Estimated by a model fitted to DFT

P42/mnm IrO2(100) on Pnma SrTa2O6(100) was studied in ML-r2SCAN+rVV10 (remark: this method failed a lab check: work of separation), where its work per unit area to separate the interface into two free surfaces equals 1.93 J/m^2. DyH$_{2}$(110) grown on MoO$_{3}$(100) was studied in ML-r2SCAN+rVV10 (remark: this method failed a lab check: work of separation), where its work per unit area to separate the interface into two free surfaces equals 2.56 J/m^2. Nb$_{2}$AlC(0001) grown on HgCdTe$_{2}$(100) [zincblende (110)] was studied in ML-r2SCAN+rVV10 (remark: this method failed a lab check: work of separation), where its work per unit area to separate the interface into two free surfaces equals 2.54 J/m^2. Within ML-r2SCAN+rVV10, P-6m2 WC(11-20) on Pnma Cr3C(001) is found to have a work per unit area to separate the interface into two free surfaces of 6.49 J/m^2. hexagonal MoS$_{2}$(0001) grown on K$_{3}$Bi(0001) was studied in ML-r2SCAN+rVV10, where its work per unit area to separate the interface into two free surfaces equals 0.45 J/m^2. a film of CrB-type TaB(111) on rhombohedral BaSnF₆(101̄0) was studied in ML-r2SCAN+rVV10 (remark: this method failed a lab check: work of separation), where its work per unit area to separate the interface into two free surfaces equals 1.48 J/m^2. I-4 Ni3P(100) on P63/mmc Nd(0001) was studied in ML-r2SCAN+rVV10, where its work per unit area to separate the interface into two free surfaces equals 3.3 J/m^2. I4/mcm TiSb2(112) on R3m Sb2TeSe2(0001) was studied in ML-r2SCAN+rVV10 (remark: this method failed a lab check: work of separation), where its work per unit area to separate the interface into two free surfaces equals 0.47 J/m^2. LaNi$_{2}$(110) grown on Sc$_{3}$InN(110) was studied in ML-r2SCAN+rVV10, where its work per unit area to separate the interface into two free surfaces equals 2.41 J/m^2. Within ML-r2SCAN+rVV10, ZnIn$_{2}$Se$_{4}$(100) grown on SrSnO$_{3}$(010) is found to have a work per unit area to separate the interface into two free surfaces of 0.36 J/m^2. TbMg(111) grown on Ti$_{6}$O(0001) was studied in ML-r2SCAN+rVV10, where its work per unit area to separate the interface into two free surfaces equals 2.94 J/m^2. Within ML-r2SCAN+rVV10, a Cu$_{3}$Au(111)/Ga$_{2}$O$_{3}$(11$\bar{2}$0) (corundum type) stack (remark: this method failed a lab check: a work of adhesion's change between two substrates) is found to have a reversible work per unit area to separate the interface into two free surfaces of 1.17 J/m^2.